Estimates for ideal, clean interfaces

orthorhombic Nb$_2$C (011)/tetragonal LaOF (001) interface by ML-estimated r²SCAN+rVV10 (remark: this method failed a lab check: work of separation) => work per unit area to separate the interface into two free surfaces 1.05 J m-2
tetragonal Nb$_5$Se$_4$ (100)/hexagonal Ti$_3$Se$_4$ (10-10) interface by ML-estimated r²SCAN+rVV10 => work per unit area to separate the interface into two free surfaces 1.52 J m-2
trigonal TiTe$_2$ (0001)/rhombohedral La$_4$Ti$_3$O$_{12}$ (0001) interface by ML-estimated r²SCAN+rVV10 (remark: this method failed a lab check: work of separation) => work per unit area to separate the interface into two free surfaces 0.35 J m-2
tetragonal Ti$_5$Te$_4$ (110)/spinel MgSc$_2$S$_4$ (110) interface by ML-estimated r²SCAN+rVV10 (remark: this method failed a lab check: work of separation) => work per unit area to separate the interface into two free surfaces 0.46 J m-2
Pm-3m PdCu3(100) on Fd-3m Bi2Sn2O7(110) by ML-estimated r²SCAN+rVV10 (remark: this method failed a lab check: work of separation) => work per unit area to separate the interface into two free surfaces 0.91 J m-2
cubic TiW (100) [bcc (100)]/cubic Rb$_2$TeCl$_6$ (100) interface by ML-estimated r²SCAN+rVV10 (remark: this method failed a lab check: work of separation) => work per unit area to separate the interface into two free surfaces 0.58 J m-2
cubic K$_2$O (110)/cubic CdTe (100) interface by ML-estimated r²SCAN+rVV10 => work per unit area to separate the interface into two free surfaces 0.81 J m-2
cubic Ir (100)/tetragonal W$_2$B (101) interface by ML-estimated r²SCAN+rVV10 => work per unit area to separate the interface into two free surfaces 6.49 J m-2
hexagonal Nb$_3$Se$_4$ (10-10)/hexagonal Pt$_2$Ge (10-10) interface by ML-estimated r²SCAN+rVV10 => work per unit area to separate the interface into two free surfaces 1.68 J m-2
P4/mbm Hf3Si2(110) on I4/mcm W5Si3(101) by ML-estimated r²SCAN+rVV10 => work per unit area to separate the interface into two free surfaces 4.91 J m-2
Mg (0001) on a LiAlO$_2$ (100) (γ-LiAlO2 type) substrate by ML-estimated r²SCAN+rVV10 (remark: this method failed a lab check: a work of adhesion's change between two substrates) => reversible work per unit area to separate the interface into two free surfaces 0.31 J m-2
hexagonal Ti (0001)/trigonal CaZn$_2$As$_2$ (10-11) interface by ML-estimated r²SCAN+rVV10 (remark: this method failed a lab check: work of separation) => work per unit area to separate the interface into two free surfaces 2.02 J m-2
CrB-type TaB (010)/hexagonal Hf (0001) interface by ML-estimated r²SCAN+rVV10 => work per unit area to separate the interface into two free surfaces 5.03 J m-2
orthorhombic Mo$_2$C (111)/TiSi$_2$ (010) [Cmcm] interface by ML-estimated r²SCAN+rVV10 => work per unit area to separate the interface into two free surfaces 4.3 J m-2
hexagonal NbSe$_2$ (0001)/half-Heusler ZrCoBi (110) interface by ML-estimated r²SCAN+rVV10 (remark: this method failed a lab check: work of separation) => work per unit area to separate the interface into two free surfaces 1.5 J m-2
cubic V$_3$Sb (100)/cubic SrSe (100) interface by ML-estimated r²SCAN+rVV10 (remark: this method failed a lab check: work of separation) => work per unit area to separate the interface into two free surfaces 1.01 J m-2
hexagonal TaSi$_2$ (0001)/CsCl-type TbMg (110) interface by ML-estimated r²SCAN+rVV10 => work per unit area to separate the interface into two free surfaces 2.74 J m-2
cubic PbTe (110)/orthorhombic KAuO$_2$ (011) interface by ML-estimated r²SCAN+rVV10 => work per unit area to separate the interface into two free surfaces 0.57 J m-2
trigonal Ti$_6$O (0001)/rhombohedral SmSI (0001) interface by ML-estimated r²SCAN+rVV10 (remark: this method failed a lab check: work of separation) => work per unit area to separate the interface into two free surfaces 1.03 J m-2
tetragonal CoGa$_3$ (111)/cubic VH$_2$ (111) interface by ML-estimated r²SCAN+rVV10 => work per unit area to separate the interface into two free surfaces 1.96 J m-2
tetragonal WO$_3$ (001)/orthorhombic SrHfO$_3$ (101) interface by ML-estimated r²SCAN+rVV10 => work per unit area to separate the interface into two free surfaces 0.54 J m-2
tetragonal PdHg (110)/cubic PbSe (110) interface by ML-estimated r²SCAN+rVV10 (remark: this method failed a lab check: work of separation) => work per unit area to separate the interface into two free surfaces 1.15 J m-2
Pm-3m ScRh3(100) on Im-3m Cs(100) by ML-estimated r²SCAN+rVV10 => work per unit area to separate the interface into two free surfaces 1.44 J m-2
CsCl-type YAg (100)/zircon-type CaCrO$_4$ (101) interface by ML-estimated r²SCAN+rVV10 (remark: this method failed a lab check: work of separation) => work per unit area to separate the interface into two free surfaces 3.73 J m-2
Pm-3m BaMoO3(100) on Pnnm OsAs2(010) by ML-estimated r²SCAN+rVV10 (remark: this method failed a lab check: work of separation) => work per unit area to separate the interface into two free surfaces 1.26 J m-2
W(110) on W5Si3(101) (W5Si3 structure) by ML-estimated r²SCAN+rVV10 (remark: this method has passed no lab check, and failed one on pairs that react) => reversible work per unit area to separate the interface into two free surfaces 4.97 J m-2
I41/a CaMoO4(112) on I41/a SrWO4(112) by ML-estimated r²SCAN+rVV10 => work per unit area to separate the interface into two free surfaces 1.43 J m-2
face-centered cubic Pd (100)/D03 LaMg$_3$ (100) interface by ML-estimated r²SCAN+rVV10 => work per unit area to separate the interface into two free surfaces 3.9 J m-2
Imm2 Cu2SnTe3(101) on P63mc CdS(11-20) by ML-estimated r²SCAN+rVV10 (remark: this method failed a lab check: work of separation) => work per unit area to separate the interface into two free surfaces 0.46 J m-2
Cu$_3$Au (111) on a W$_5$Si$_3$ (101) (W5Si3 type) substrate by ML-estimated r²SCAN+rVV10 (remark: this method has passed no lab check, and failed one on pairs that react) => reversible work per unit area to separate the interface into two free surfaces 3.39 J m-2
hexagonal C (0001)/rhombohedral Ca$_2$PI (10-14) interface by ML-estimated r²SCAN+rVV10 (remark: this method failed a lab check: work of separation) => work per unit area to separate the interface into two free surfaces 0.22 J m-2
cubic VN (100)/rhombohedral HgIn (10-14) interface by ML-estimated r²SCAN+rVV10 => work per unit area to separate the interface into two free surfaces 1 J m-2